Machine-learning estimates, not calculations

- C15 PrPt2 (111) with a fcc Cu (100) overlayer: surrogate r2SCAN+rVV10 work of separation 2.87 J/m²
- cubic Ir (111) with a cubic LaPb3 (111) overlayer: surrogate r2SCAN+rVV10 work of separation 3.14 J/m²